Estimates, from a fitted model

ML-estimated bandgap [electronvolts]
Na0.16K1.84SnAu2S4: 2.70
FeSb2Se: 0.32
MgCs2Si3Se8: 2.90
YBaSeO: 1.76
Cr3Ge0.4Sb0.6Se4: 0.76
lead calcium fluoride (Pb0.08Ca0.92F2): 8.55
In2GePbSe6: 1.64
Zn2Se3O8 (#12): 4.36
yttrium thallium oxide (YTlO3): 2.63
copper bismuth selenide (CuBiSe2) (#62): 0.71
Ti3Sr2Se5O18: 3.25
BiZn2PO6: 3.31
Al0.9In0.1As0.059Sb0.941: 1.53
rubidium aluminum cadmium telluride (RbAlCdTe3): 2.16
NaReSe4: 1.40
TaO0.89N0.92P0.08 (P21/c): 2.08
Ta2Rb3AsSe11: 1.53
SrBr2H9.6Li2.4O6: 5.76
aluminum indium arsenide (Al0.9In0.1As): 2.22
Sr0.92Ca0.08HfS3: 2.32
barium chromium oxide (BaCrO) (#61): 0.76
Cd0.24SCo0.76: 1.29
RhOI: 1.36
Ca2K3Sb2H3Br10: 2.88